Machine-learning estimates, not calculations

Pnma BaCu2S2(101) on R-3m MgAl2Se4(0001) was studied in ML-r2SCAN+rVV10, where its interfacial work of separation equals 0.25 J/m2.
Within ML-r2SCAN+rVV10, the Fm-3m magnesium selenide (100)/Fm-3m germanium telluride (100) interface is found to have an interfacial work of separation of 0.28 J/m2.
the Fm-3m vanadium nitride (100)/F-43m NbRuSb(100) interface was studied in ML-r2SCAN+rVV10 (remark: this method failed a lab check: work of separation), where its interfacial work of separation equals 1.63 J/m2.
Within ML-r2SCAN+rVV10, the P63/mmc ruthenium(10-10)/Immm cesium peroxide (011) interface (remark: this method failed a lab check: work of separation) is found to have an interfacial work of separation of 0.75 J/m2.
P63/m Nb3Se4(10-10) on Pm-3m MgPd(110) was studied in ML-r2SCAN+rVV10, where its interfacial work of separation equals 1.25 J/m2.
the C2/m niobium diarsenide (20-1)/P6222 niobium digermanide (10-10) interface was studied in ML-r2SCAN+rVV10, where its interfacial work of separation equals 2.29 J/m2.
Within ML-r2SCAN+rVV10, Pm-3m NbIr3(100) on R-3m Bi(0001) is found to have an interfacial work of separation of 2.76 J/m2.
Within ML-r2SCAN+rVV10, the Pm-3m MgPd(110)/I4/mmm NbPd3(101) interface is found to have an interfacial work of separation of 3.44 J/m2.